Every entry in this file is a machine-learned estimate of what the listed functional would return, not a calculated or measured result. Some random noise has been added.

For beryllium at a site normally held by Si in the interfacial region of TiAl3/Si(001) (remark: an idealized interface), the segregation energy (dopant energy at the best interface site minus that inside the semiconductor) expected from surrogate DFT (r2SCAN) is about -1.8 eV.
We report the surrogate DFT (r2SCAN) interface segregation energy (referenced to the dopant inside the semiconductor, negative if the best interface site attracts it) for a single boron atom replacing Ge at an interface site in the alpha-FeSi2/Ge(001) stack (remark: an idealized interface) as -1.29 eV.
The surrogate DFT (r2SCAN) number for the interface segregation energy of a single platinum interstitial at the boundary between Ge(111) and a film of Ni3Ge (remark: an idealized interface) is -1.5 eV.
The interface segregation energy (referenced to the dopant inside the semiconductor, negative if the best interface site attracts it) obtained with surrogate DFT (r2SCAN) for the cobalt interstitial at the interface that Si(110) forms with V3Ge (remark: an idealized interface) is about -2.3 eV.
The surrogate DFT (r2SCAN) data give the minimum segregation energy (interface minus semiconductor interior, at the most favourable site) for aluminum at an interstitial site at the junction of Pt and Si(111) (remark: an idealized interface) as -3.8 eV.
Surrogate DFT (r2SCAN) puts the segregation energy per atom (most stable interface position minus a position inside the semiconductor) for substitutional nitrogen on the Ge site at the ScSi/Ge(001) interface (remark: an idealized interface) at about -3.74 eV.
If you need the interface segregation energy (lowest-energy interface site minus semiconductor bulk site) for a substitutional selenium atom at the interface of Ge(111) with an overlayer of Mo3Si (remark: an idealized interface), surrogate DFT (r2SCAN) gives -2.64 eV.
The value we adopt for the surrogate DFT (r2SCAN) dopant segregation energy (best interface site relative to the semiconductor interior, negative if the interface is preferred) of one chlorine atom in an interstitial position at an interface site in the Sb (arsenic type)/Si(111) stack (remark: an idealized interface) is -4.26 eV.
According to surrogate DFT (r2SCAN), the interface segregation energy (lowest-energy interface site minus semiconductor bulk site) for an extra palladium atom between lattice sites at the interface of V3Sn (relaxed from COD 1540204) on Si(111) (remark: an idealized interface) equals about -1.96 eV.
For a system consisting of zinc at an interstitial site sitting between the RhGe (MnP type) film and the Si(001) surface (remark: an idealized interface), the surrogate DFT (r2SCAN) interfacial dopant segregation energy is -1.84 eV.
For the NbGe2/Ge(110) heterointerface hosting the nickel interstitial (remark: an idealized interface), we find the surrogate DFT (r2SCAN) bulk-to-interface transfer energy (dopant energy at the best interface site minus that in the semiconductor) to be -1.4 eV.
The surrogate DFT (r2SCAN) dopant segregation energy (positive if the dopant prefers the semiconductor interior to every interface site) for Yb3Ge5 (AlB2 type with ordered vacancies) on Si(111) with lithium at an interstitial site at the interface (remark: an idealized interface) is 0.1 eV.
For the amorphous Y2O3/Si(001) interface with one tantalum atom in an interstitial position (remark: an idealized interface; a learned potential made the glass), the surrogate DFT (r2SCAN) segregation energy (dopant energy at the best interface site minus that inside the semiconductor) is 0.3 eV.
The predicted dopant segregation energy (positive if the dopant prefers the semiconductor interior to every interface site) for an interstitial scandium atom at the Lu3Si5/Ge(110) interface (remark: an idealized interface), using surrogate DFT (r2SCAN), is -1.7 eV.
The value we adopt for the surrogate DFT (r2SCAN) solute segregation energy (energy with the dopant at its preferred interface site less that with it in the semiconductor) of the Co_i defect at the Ge(001) face beneath a layer of amorphous SiO2 (remark: an idealized interface; a learned potential made the glass) is -0.17 eV.
For an interface between Ta2Ni and Si(001) containing substitutional selenium (remark: an idealized interface), surrogate DFT (r2SCAN) gives the interfacial segregation energy as -1.5 eV.
Note on a substitutional antimony atom at the buried interface of ZrCu5-covered Si(111) (remark: an idealized interface): interface segregation energy (lowest-energy interface site minus semiconductor bulk site) with surrogate DFT (r2SCAN) is -0.7 eV.
